Rough figures, taken from calculations and perturbed at random

monoclinic HfO2 (space group P21/c, monoclinic), Ti-vacancy pair (Ti_Hf–Vac_Hf)
functional: approximate HSE
remark: the host may rearrange around Ti_Hf–v_Hf(0); Ti_Hf–v_Hf can rearrange into a lower defect; the host may rearrange around v_Hf(0)
complex binding energy for neutral defects (isolated defects minus complex): 0.59 eV

monoclinic ordered Hf0.5Zr0.5O2 (space group Pc, monoclinic), Ta-vacancy pair (Ta_Hf–Vac_Hf), ordered alloy structure
functional: approximate HSE
remark: Ta_Hf–v_Hf(-5) may not be converged; some electrons of Ta_Hf(-4) may be the host's own; v_Hf can rearrange into a lower defect
complex binding energy for Fermi level at the conduction band minimum (isolated defects minus complex): -1.25 eV